Estimates for ideal, clean interfaces

crystal  method  remark  work of separation [J/m²]
P63/mmc Pt2Si3(10-10) on Pnnm In4Se3(010)  surrogate r²SCAN+rVV10  this method failed a lab check: work of separation  0.62
cubic Mo(100) grown on orthorhombic TaB(001)  surrogate r²SCAN+rVV10  -  5.69
hexagonal LaCu2(0001) grown on cubic MnS(100)  surrogate r²SCAN+rVV10  this method failed a lab check: work of separation  1.44
Mg(0001) on top of ZnO(10−10)  surrogate r²SCAN+rVV10  this method failed a lab check: a work of adhesion's change between two substrates  1.35
I4/mmm Ca4Bi2O(001) on Pnnm RuSb2(101)  surrogate r²SCAN+rVV10  -  1.24
cubic BaZrO3(100) grown on hexagonal MoTe2(0001)  surrogate r²SCAN+rVV10  -  0.49
Sr(001) on top of Sr2TiO4(001)  surrogate r²SCAN+rVV10  this method failed a lab check: a work of adhesion's change between two substrates  0.57
C2/m CoGe(100) on R-3c Al2O3(01-12)  surrogate r²SCAN+rVV10  this method failed a lab check: work of separation  0.97
CuZn(110) on top of NbN(110)  surrogate r²SCAN+rVV10  this method has passed no lab check, and failed one on pairs that react  2.7
cubic Pd16S7(110) grown on cubic GaN(110)  surrogate r²SCAN+rVV10  this method failed a lab check: work of separation  1.99
tetragonal Zr2Ni(101) grown on tetragonal Ir3Si(001)  surrogate r²SCAN+rVV10  -  5.45
cubic Al(111) grown on cubic LaSb(100)  surrogate r²SCAN+rVV10  -  1.04
I4/mmm HfH2(101) on P6/mmm MgB2(10-10)  surrogate r²SCAN+rVV10  -  3.57
Mg(0001) on top of MoN-terminated MoN(11−20)  surrogate r²SCAN+rVV10  this method has passed no lab check, and failed one on pairs that react  2.35
hexagonal MoN(10-11) grown on tetragonal TaRu(111)  surrogate r²SCAN+rVV10  -  4.05
orthorhombic Cu2CdGeS4(010) grown on orthorhombic CaPtO3(010)  surrogate r²SCAN+rVV10  -  0.87
orthorhombic PtSi(100) grown on hexagonal NbSe2(0001)  surrogate r²SCAN+rVV10  -  1.15
Pm-3m LaCd(100) on Fd-3m Si(100)  surrogate r²SCAN+rVV10  this method failed a lab check: work of separation  3.97
cubic PtSn2(111) grown on rhombohedral Y6WO12(11-20)  surrogate r²SCAN+rVV10  this method failed a lab check: work of separation  0.82
monoclinic BiSe2(100) grown on tetragonal AgLaOS(102)  surrogate r²SCAN+rVV10  -  0.77
P-3m1 Ta2C(0001) on Fd-3m Si(100)  surrogate r²SCAN+rVV10  this method failed a lab check: work of separation  4.03
W(110) [Im-3m] grown on cubic TaN(100)  surrogate r²SCAN+rVV10  -  4.09
Ir(001) on top of α-cristobalite-type SiO2(001)  surrogate r²SCAN+rVV10  this method failed a lab check: a work of adhesion's change between two substrates  2.14
P63/mmc V2AlC(0001) on Fm-3m ErAs(100)  surrogate r²SCAN+rVV10  -  2.76
cubic TaC(100) grown on orthorhombic GeF2(100)  surrogate r²SCAN+rVV10  this method failed a lab check: work of separation  0.87
cubic Au(110) grown on orthorhombic Ag3Sn(100)  surrogate r²SCAN+rVV10  -  2.11
cubic Na2S(111) grown on monoclinic Ga2Se3(010)  surrogate r²SCAN+rVV10  -  0.53
cubic HfMo2(100) grown on cubic BN(110)  surrogate r²SCAN+rVV10  this method failed a lab check: work of separation  2.68
cubic V3Si(110) grown on orthorhombic ScGe(010)  surrogate r²SCAN+rVV10  -  3.09
hexagonal HfB2(11-20) grown on tetragonal Sr4P2O(110)  surrogate r²SCAN+rVV10  this method failed a lab check: work of separation  1.45
R-3m RbSmSe2(0001) on P-421m BaSe3(100)  surrogate r²SCAN+rVV10  -  0.51
tetragonal Mn2Au(001) grown on tetragonal BaTiO3(100)  surrogate r²SCAN+rVV10  this method failed a lab check: work of separation  2